Throughout this document, values are a machine-learned model's estimates of what the named functional would produce, not calculations or measurements. Some random noise has been added.

With exchange and correlation described by surrogate HSE06, the pairing energy for neutral defects (positive means attraction) for Cd on Si's site next to Pt on Si's site in zinc-blende SiGe (F-43m, an ordered alloy) is 0.07 eV.
As for the tungsten-chromium pair (Wᵢ–Cr_Si) in zinc blende Si₀.₅Ge₀.₅ (ordered alloy structure), the E_bind (positive = bound) for neutral defects with surrogate HSE06 comes out at 2.36 eV.
Here the binding energy (positive if they attract) (between neutral defects) for the Sr–Cl complex (Sr_Si–Cl_i) in Si is given by surrogate HSE06 as 2.6 eV.
Property: interstitial binding energy (relative to the existing neutral cluster and a distant neutral interstitial, positive if bound); system: the complex formed when Cr at an interstitial site joins the vacancy-centred P4V cluster in Ge; surrogate HSE06 value: about 3.55 eV.
We consider an interstitial Co atom added to a dopant-vacancy complex of composition PV in diamond-cubic Ge, for which the surrogate HSE06 interstitial detachment energy (cost of moving the added interstitial far from the cluster, all species neutral) is 4.1 eV.
Checked the surrogate HSE06 E_bind for neutral defects (positive means attraction) for Re at the Si position paired with Sc at the Ge position in zinc-blende Si0.5Ge0.5 (F-43m, ordered arrangement of the alloy atoms) and got about 2.1 eV.
If surrogate HSE06 is used for Ta on Si's site next to interstitial Au in diamond cubic Si (Fd-3m), the resulting binding energy (positive if they attract) (between neutral defects) is about 3.53 eV.
Surrogate HSE06 puts the binding energy of the complex for neutral defects (positive if bound) for interstitial Fe next to interstitial Ni in zinc-blende SiGe (F-43m, an ordered alloy) at 1.0 eV.
The surrogate HSE06 functional places the interstitial trapping energy (energy before capture minus energy after, neutral charge states throughout) for an interstitial Cl atom added to a complex of one vacancy and one Sb on adjoining lattice sites in diamond cubic elemental silicon at about 3.41 eV.
The surrogate HSE06 data give the binding energy (positive if they attract) (between neutral defects) for a pair made of Pt at an interstitial site and Nb at an interstitial site in zinc-blende Si$_{0.5}$Ge$_{0.5}$ (an ordered alloy) as about 0.9 eV.
Our surrogate HSE06 estimate of the trapping energy (energy released when the neutral cluster binds one more neutral interstitial) for interstitial Au trapped by the vacancy-centred Te4V cluster in diamond-cubic Ge (Fd-3m) is about 1.3 eV.
